Machine-learning estimates for materials that may not exist.

HfGaScO5 (Pnma), (101) surface
functional: ML-r2SCAN
surface energy per unit area: 1.10 J/m2

Zr2CI3 (C2/m), (131) surface
functional: ML-r2SCAN+D4
surface energy per unit area: 0.15 J/m2

VGaO3 (P-1), (11-2) surface
functional: ML-r2SCAN+U
surface energy per unit area: 1.25 J/m2

Rh2Ag3Ca3 (Cmcm), (110) surface
functional: ML-r2SCAN
surface energy per unit area: 0.90 J/m2

Zn3InO4 (I-42m), (001) surface
functional: ML-r2SCAN
surface energy per unit area: 0.62 J/m2

WFe2 (Cmcm), (100) surface
functional: ML-r2SCAN
surface energy per unit area: 2.86 J/m2

Ba3Al2P2Pd8 (Fmm2), (011) surface
functional: ML-r2SCAN
surface energy per unit area: 0.89 J/m2

AlSbSe (Pnma), (001) surface
functional: ML-r2SCAN+rVV10
surface energy per unit area: 0.22 J/m2

NaSrSnNbO6 (F-43m), (100) surface
functional: ML-r2SCAN
surface energy per unit area: 1.22 J/m2

TiCe3O8 (P4/mmm), (102) surface
functional: ML-r2SCAN
surface energy per unit area: 0.86 J/m2

InAu6Zr2 (C2/m), (10-1) surface
functional: ML-r2SCAN
surface energy per unit area: 1.15 J/m2

Ti5AuN4 (R-3m), (10-10) surface
functional: ML-r2SCAN
surface energy per unit area: 1.82 J/m2

Al3Fe2Sr (Cmcm), (112) surface
functional: ML-r2SCAN
surface energy per unit area: 1.30 J/m2

In2SbP (P212121), (102) surface
functional: ML-r2SCAN+rVV10
surface energy per unit area: 0.61 J/m2

Fe2Sc3B2N3 (I4/mmm), (001) surface
functional: ML-r2SCAN
surface energy per unit area: 1.46 J/m2

BeIn2SiO6 (P21/c), (100) surface
functional: ML-r2SCAN
surface energy per unit area: 1.19 J/m2

NbAl3 (Fm-3m), (111) surface
functional: ML-r2SCAN
surface energy per unit area: 1.67 J/m2

Ga2Rh2Ba3 (Pbcm), (110) surface
functional: ML-r2SCAN
surface energy per unit area: 0.57 J/m2

Cd3Pt3Se (Fd-3m), (110) surface
functional: ML-r2SCAN
surface energy per unit area: 0.81 J/m2

YMgAlS4 (Imma), (010) surface
functional: ML-r2SCAN
surface energy per unit area: 0.58 J/m2

RuCuO3 (Imm2), (132) surface
functional: ML-r2SCAN
surface energy per unit area: 1.21 J/m2

Al2NiLi (P63/mmc), (10-10) surface
functional: ML-r2SCAN
surface energy per unit area: 1.20 J/m2

YCuSe2 (Pnma), (100) surface
functional: ML-r2SCAN+rVV10
surface energy per unit area: 0.60 J/m2

Be10BCl3F20 (C2), (110) surface
functional: ML-r2SCAN
surface energy per unit area: 0.29 J/m2

AuSb3 (Cmmm), (131) surface
functional: ML-r2SCAN+rVV10
surface energy per unit area: 0.57 J/m2

SrAg2Ta2O7 (Immm), (103) surface
functional: ML-r2SCAN
surface energy per unit area: 1.01 J/m2

Ir3Cu6Co3Ga4Al2O18 (P63/mcm), (11-20) surface
functional: ML-r2SCAN
surface energy per unit area: 1.45 J/m2

MnRu6Si (P4/mmm), (101) surface
functional: ML-r2SCAN
surface energy per unit area: 2.50 J/m2

Sn2PdLi6 (R-3m), (01-15) surface
functional: ML-r2SCAN
surface energy per unit area: 0.68 J/m2

GaNi2Ge (Fm-3m), (110) surface
functional: ML-r2SCAN
surface energy per unit area: 0.80 J/m2

SnCd30Se21O11 (Cm), (010) surface
functional: ML-r2SCAN
surface energy per unit area: 0.41 J/m2

Ni6MoTi (Pmm2), (010) surface
functional: ML-r2SCAN
surface energy per unit area: 2.62 J/m2